Surrogate-model predictions

According to ML-predicted HSE06, a complex of W substituting for Ga and vanadium in an interstitial position in β-gallium oxide (C2/m) (remark: shallow levels aren't counted) has an E(4+/3+) - E_VBM of 1.94 eV.
At the estimated HSE06 level, a complex of N substituting for As and Nb substituting for Ga in cubic gallium arsenide (remark: shallow levels aren't counted) shows an E(2+/+) - E_VBM of 0.13 eV.
At the surrogate HSE06 level, In on Hf's site next to interstitial O in monoclinic HfO2 (P21/c) (remark: shallow levels aren't counted) shows an E(+/0) - E_VBM of 1.25 eV.
At the ML-estimated HSE06 level, a complex of a substitutional Bi atom and N in an interstitial position in diamond-cubic germanium (remark: shallow levels aren't counted) shows an E(+/0) - E_VBM of 0.15 eV.
At the ML-HSE06 level, a complex of P substituting for Si and Mn in an interstitial position in 4H-silicon carbide (remark: shallow levels aren't counted) shows an E(3+/2+) - E_VBM of 0.41 eV.